ML-DFT (r2SCAN) gives ZrReGa(11-21) surface in P-62m, no. 189 a surface energy of 2.11 J/m².
ML-DFT (r2SCAN) gives the amorphous HfO2/crystalline Al3Ti interface, with 7 interfacial O atoms per nm² (remark: a learned potential made the glass; this method failed a lab check) an effective work function of 3.55 eV.
ML-DFT (r2SCAN) gives U2Ga10NiPd in Cm a shear modulus of 51 GPa.
ML-r²SCAN+rVV10 predicts that CaPtF6(01-12)/TlAgSe(001) (Pnma) (remark: this method failed a lab check) has a work of separation of 0.41 J/m².
ML-r²SCAN+rVV10 with HSE06 band edges predicts that the LaInO3(010)–Rh(111) interface has an electron barrier of 2.19 eV.
ML-r²SCAN+rVV10 gives Cs2Cu(11-28) surface in P63/mmc, no. 194 a work function of 1.99 eV.
ML-DFT (r2SCAN) predicts that the PdSn3–Ga2AsSb(110) interface has an interface energy of 0.47 J/m².
ML-r²SCAN+rVV10 gives 1L Bi2Se3 supported on Zn(10-10) a unrelaxed work of separation of 0.42 J/m².